Machine-learning estimates, not calculations

Q: What does estimated HSE06 give for Zn substituting for Ga next to Ti at a site normally held by Ga in crystalline InGaZnO4, with Ga and Zn ordered in rows (remark: shallow levels aren't counted)?
A: The +1/0 ionization level above the VBM is 0.25 eV.

Task: estimate the estimated HSE06 result for a complex of a Hf atom occupying a Si site and substitutional Sb on the Si sublattice in Si2N2O (Cmc21) (remark: shallow levels aren't counted).
Answer: +1/-1 thermodynamic level (from VBM) 3.82 eV

Task: estimate the surrogate r2SCAN result for Br(i), q = -1 in ZnSe (zinc-blende).
Answer: migration barrier 0.78 eV

Task: estimate the ML-HSE06 result for the nearest-neighbour pair of the Ni-on-Hf substitution and the Co interstitial in polar orthorhombic HfO2.
Answer: binding energy, neutral complex from neutral partners 5.66 eV

Task: estimate the estimated HSE06 result for Cl occupying one Si site adjacent to the Fe_i defect in silicon (remark: shallow levels aren't counted).
Answer: +2/+1 thermodynamic level (from VBM) 0.36 eV

Task: estimate the estimated HSE06 result for Sn in place of one Mg atom paired with the Mg vacancy in rock-salt MgO (remark: shallow levels aren't counted).
Answer: transition level for +2/+1 relative to the VBM 0.05 eV

Q: What does estimated r2SCAN give for the -2 state of the Mn_Ga–V_Ga complex in wurtzite GaN?
A: The long-range migration barrier is 2.32 eV.

Q: What does surrogate HSE06 give for Ba on Zr's site next to In on Zr's site in monoclinic ZrO2?
A: The binding energy (positive if they attract) (between neutral defects) is 1.06 eV.

Q: What does estimated r2SCAN give for interstitially diffusing F with charge -1 in Sc2O3 (bixbyite)?
A: The migration enthalpy is 1.62 eV.

Q: What does surrogate HSE06 give for Si on Ge's site next to interstitial Cr in alpha-Ge?
A: The neutral-state association energy is 0.11 eV.

Task: estimate the ML-predicted HSE06 result for a single Al atom replacing O as a nearest neighbour of Nb at a site normally held by Al in alpha-Al2O3 (remark: shallow levels aren't counted).
Answer: ε(0/-1) referenced to the valence band edge 5.7 eV

Q: What does ML-predicted HSE give for a defect pair of a scandium-on-carbon substitution and a vanadium-on-silicon substitution in 3C-silicon carbide?
A: The binding energy (positive if they attract) (Sc_C(+1) + vanadium_Si(0) → Sc_C–vanadium_Si(+1)) is 1.58 eV.